Formula; Symmetry; System; Functional; Result
BeSiN2; I-42d; (110) surface; ML-r²SCAN; filled surface states above valence top 0.7 eV
Ba₂Ni₂O₅; Pna2₁; (011) surface plane, from the bulk band edges; ML-r²SCAN; electron affinity 2.6 eV